To the reader: each result here is what a machine-learned model estimates the named functional would give, not a calculation or measurement. Some random noise has been added.

The estimated HSE06 prediction for the pairing energy for neutral pair from neutral constituents (positive = bound) of Re on Ge's site next to interstitial Ta in zinc-blende SiGe (F-43m, an ordered alloy) is 2.1 eV.
For a single copper interstitial trapped by a vacancy decorated with three In on adjacent substitutional sites in Si-I, the interstitial detachment energy (cost of moving the added interstitial far from the cluster, all species neutral) at the estimated HSE06 level of theory is 1.9 eV.
The predicted total complex binding energy (summed formation energies of the neutral constituents minus that of the neutral cluster) for a vacancy decorated with two In and two Te on adjacent substitutional sites in diamond cubic silicon (Fd-3m), using estimated HSE06, is 8.6 eV.
For interstitial Co next to interstitial Nb in zinc-blende SiGe (F-43m, an ordered alloy), the estimated HSE06 binding energy (positive if they attract) (between neutral defects) is about 1.6 eV.
System: a W–Zn defect pair (W$_{i}$–Zn$_{i}$) in diamond-cubic germanium (#227); functional: estimated HSE06; complex binding energy for neutral defects (positive means attraction): 1.09 eV.
Using estimated HSE06, we find that the complex binding energy for neutral defects (energy released on pairing) for a S–La defect pair (S$_{Si}$–La$_{Si}$) in zincblende SiGe (ordered alloy structure) is 1.3 eV.
Turning to the aluminum interstitial bound to a vacancy with one Sn on neighbouring lattice sites in diamond cubic silicon (Fd3̄m), the estimated HSE06 interstitial detachment energy (cost of moving the added interstitial far from the cluster, all species neutral) amounts to 4.7 eV.
The association energy for neutral pair from neutral constituents (isolated defects minus complex) obtained with estimated HSE06 for a H–Li defect pair ($\mathrm{H_{Ge}}$–$\mathrm{Li_{Ge}}$) in zinc-blende SiGe (ordered arrangement of the alloy atoms) is 1.9 eV.
When a Cd–Zr defect pair (Cd_Si–Zr_Ge) in zinc-blende Si₀.₅Ge₀.₅ (F4̄3m, no. 216, alloy with ordered site occupancy) is treated with estimated HSE06, the binding energy for neutral pair from neutral constituents (positive means attraction) is about 1.0 eV.
What does estimated HSE06 give for the association energy (positive = bound) for neutral defects of Ag on Si's site next to interstitial H in zinc-blende SiGe (F-43m, an ordered alloy)? 1.58 eV.
We report the estimated HSE06 interstitial trapping energy for α-Ge containing an interstitial hafnium atom attached to the dopant-decorated vacancy SnV (remark: all defects neutral) as about 2.99 eV.
For the pairing energy for neutral pair from neutral constituents (isolated defects minus complex) of P on Ge's site next to Te on Ge's site in diamond-cubic Ge (Fd-3m), estimated HSE06 yields about 0.68 eV.
Density functional theory with estimated HSE06 puts the complex binding energy (neutral defects, positive means attraction) for interstitial niobium next to yttrium at the silicon position (Nbᵢ–Y_Si) in zinc-blende Si₀.₅Ge₀.₅ (F-43m, #216, alloy in an ordered configuration) at about 2.3 eV.
For reference, the estimated HSE06 binding energy (positive = bound) for neutral pair from neutral constituents for Re on Si's site next to interstitial Fe in diamond cubic Si (Fd-3m) is 1.50 eV.
